Rough figures, taken from calculations and perturbed at random.

The approximate DFT-HSE06 transition level above valence band (-2/-4) for the point defect Vac_Zr in zircon (ZrSiO4) (remark: v_Zr(-4) may not be converged) is 1.61 eV.
The transition level above valence band (+1/0) obtained with approximate PBE0 for the Vac_Hf-F_O complex in monoclinic HZO (Pc, monoclinic, chemically ordered alloy) (remark: F_O–v_Hf(+1) can rearrange into a lower defect; the host may rearrange around F_O–v_Hf(+1); the host may rearrange around F_O–v_Hf(0); F_O–v_Hf can rearrange into a lower defect) is 1.39 eV.
For reference, the approximate DFT-HSE06 transition level above valence band (+5/+4) for C on O's site next to F on O's site in α-Al2O3 (R-3c) (remark: C_O–F_O(+5) may not be converged; C_O–F_O(+4) may not be converged; the host may rearrange around C_O–F_O(+5)) is about 0.86 eV.
For the P_Si-Ge_Si complex in β-silicon nitride (P63/m, hexagonal) (remark: Ge_Si–P_Si(-3) has rearranged away from the named sites; some electrons of Ge_Si–P_Si(-3) may be the host's own), the approximate PBE0 transition level above valence band (-1/-3) is 5.53 eV.
